an ML model of a learned potential predicts that Sb₀.₅Se₀.₄₄As₀.₀₆ glass has a dens. of 5.46 g/cm3.
ML-r2SCAN predicts that a (010)-oriented surface of La₂O₂(CO₃) in C2/c has an ionization energy of 5.69 eV.
ML-r2SCAN+rVV10 predicts that Te₀.₆₁Sb₀.₁₈Ag₀.₁₄Ga₀.₀₇ glass (remark: a learned potential made the glass) has an elastic modulus (E) of 27.0 GPa.
ML-r2SCAN with hybrid band edges gives a-Be₂Tm₂O₅ on a SiGe₃ substrate (remark: a learned potential made the glass; this method failed a lab check; 4f levels left out) a conduction band offset (Be₂Tm₂O₅ minus SiGe₃) of 2.96 eV.
ML-r2SCAN gives HgHf(AsO4)2 in C2/m a hole mass of 2.90 m₀.
ML-r2SCAN+rVV10 gives Lu₀.₅₆Ti₀.₂₃Sc₀.₂₁O₁.₆₂ glass (remark: a learned potential made the glass) a dens. of 7.11 g/cm3.
ML-r2SCAN+U and HSE06 predicts that SrNi₂(PO₄)₂ in Pnc2 has a low-frequency dielectric constant of 8.5.
ML-r2SCAN+rVV10 gives Cs₄MnCrCo₂Se₈ in Cmmm a formation energy of -0.97 eV/atom.
ML-r2SCAN predicts that non-crystalline Co₀.₅₂Fe₀.₂₁B₀.₁₇W₀.₁ (remark: a learned potential made the glass) has a formation energy relative to the pure elements of 0.08 eV/atom.
ML-HSE06 predicts that Sr₂MnTl₆In₂Se₉ in P2₁/c has an ε∞ of 8.6.
ML-r2SCAN predicts that ScNiIn in P-62m has a bulk modulus B of 107 GPa.
ML-r2SCAN+rVV10 predicts that BaSnS₃ in C2/m has an effective mass of electrons of 0.64 m₀.
ML-r2SCAN+rVV10 predicts that Mg(0001) on Mo5Si3(101) (W5Si3 structure) (remark: this method failed a lab check) has a work of separation of 2.39 J m⁻².
ML-r2SCAN+rVV10 gives B-N glass (25 at.% N, balance B, 2.877 g/cc) (remark: a learned potential made the glass) an elastic modulus (E) of 507 GPa.
ML-r2SCAN+rVV10 predicts that Sr₄HfTi₃O₁₂(100) surface in Cmmm has a surface energy per unit area of 1.43 J m⁻².
ML-HSE06+SOC predicts that an In₀.₅₆₂₅Al₀.₄₃₇₅P/GaAs heterostructure grown on InP(001) (remark: this method failed a lab check) has a band offset CBM(GaAs) − CBM(In₀.₅₆₂₅Al₀.₄₃₇₅P) of -0.46 eV.
ML-r2SCAN gives the (110) surface of Ti5N4 in C2/c a work function of 3.31 eV.
ML-r2SCAN gives a (13-2)-oriented surface of RhMo₂O₂(SeO₄) in C2/m a surface energy per unit area of 0.62 J m⁻².
ML-HSE06+SOC gives an Al₀.₈₇₅Ga₀.₁₂₅As/Al₀.₁₈₇₅Ga₀.₈₁₂₅As₀.₁₈₇₅P₀.₃₇₅Sb₀.₄₃₇₅ heterostructure grown on Si₀.₂₈₁₂₅Ge₀.₇₁₈₇₅(110) (remark: this method failed a lab check) a band offset VBM(Al₀.₈₇₅Ga₀.₁₂₅As) − VBM(Al₀.₁₈₇₅Ga₀.₈₁₂₅As₀.₁₈₇₅P₀.₃₇₅Sb₀.₄₃₇₅) of -0.87 eV.
ML-r2SCAN+rVV10 predicts that K₂RbScP₂ in Ibam has an effective mass of electrons of 0.94 m₀.
ML-r2SCAN gives GaRu₂ in P6₃/mmc a formation energy of -0.01 eV/atom.
ML-HSE06 gives an O-for-N substitution in MgHfN₂ in Cmm2 (remark: further charges may be stable) a transition level ε(0/-) measured from the VBM of 2.50 eV.
ML-r2SCAN predicts that Rb₃LuSb₂O₆ in P-3m1 has a hole mass of 1.19 m₀.
ML-r2SCAN gives TiTa6Nb in Cm a predicted Eg of 0.00 eV.
ML-r2SCAN predicts that TlNiUS₃ in Cmcm has a rigidity modulus of 20.2 GPa.
ML-r2SCAN predicts that non-crystalline Fe₀.₆₈Ta₀.₂₄W₀.₀₈ (remark: a learned potential made the glass; the modulus is about 15% above a fully relaxed glass's) has an elastic modulus (E) of 157 GPa.
ML-HSE06 gives CaV2Ir2 in I4/mmm a predicted Eg of 0.00 eV.
ML-r2SCAN and r2SCAN+rVV10 predicts that Gd10S19 in P42/n has a low-frequency dielectric constant of 19.0.
ML-HSE06 gives the (110) surface of TlGaS2 in I4/mcm (from the bulk band edges) an ionization energy of 4.75 eV.
ML-r2SCAN gives CsHgSe₄(010) surface in P2₁2₁2₁ a surface energy per unit area of 0.15 J m⁻².
ML-r2SCAN with HSE06's shift predicts that amorphous Ni51Pt49 oxide (remark: a learned potential made the glass; this method failed a lab check) has a predicted optical band gap Eg from the Tauc plot of 3.65 eV.
ML-r2SCAN gives Se₀.₄₃Ge₀.₄₂S₀.₁₅ glass (remark: a learned potential made the glass) a static dielectric constant of 13.7.